the monoclinic Mg3N6Te2(100) surface in C2/m, #12 was studied in ML-r2SCAN meta-GGA, where its surface formation energy equals 0.67 J m-2.
NaLiIrF6 in P-31c was studied in ML-r2SCAN, quasi-harmonic to first order, where its mean linear thermal expansion coefficient at 300 K from r2SCAN equals 25.0 ppm/K.
the Pt(110)–monolayer PdSe2 interface was studied in ML-r2SCAN+rVV10 with HSE06 band edges (remark: this method failed a lab check), where its barrier height ΦBn equals 1.00 eV.
Within ML-HSE06+D3, orthorhombic ZnSe2O3F4 in Pmn21, #31 is found to have a formation enthalpy of -1.47 eV per atom.
Eu6Sb2Te3P2 in P63/mcm was studied in ML-r2SCAN+rVV10, where its plasma energy ħω_p equals 1.28 eV.
Within ML-DFT (PBEsol), hexagonal Co3Ni2Ba in P6/mmm, #191 is found to have an incompressibility of 116 GPa.
amorphous Al2O3 with a Mo3La metal gate was studied in ML-r2SCAN meta-GGA (remark: a learned potential made the glass; this method failed a lab check), where its effective gate work function φm,eff equals 3.44 eV.
Within ML-r2SCAN meta-GGA, tetragonal Mn4V5P4 in I4/m, #87 is found to have an estimated band gap of 0.00 eV.
Within an ML model of a dielectric-dependent hybrid + spin-orbit coupling, the interface of LaAlxY1−xO3 (x = 0.25) with YLuO3, coherently strained to (001)-oriented KTaO3 (remark: this method failed a lab check) is found to have a valence band discontinuity ΔEv (positive if higher in the first layer) of -0.27 eV.
amorphous ZrO2 with a crystalline W3Zn metal gate, interfacial oxygen 4.5 nm⁻² was studied in ML-r2SCAN meta-GGA (remark: a learned potential made the glass), where its work of separation W_sep without relaxation equals 3.30 J m-2.
Within ML-r2SCAN meta-GGA, LaSc3N4 in C2 is found to have an effective mass of electrons of 0.41 mₑ.
Within ML-r2SCAN+U, HfMnW4O12 in P42/mnm is found to have a modulus of rigidity (G) of 99 GPa.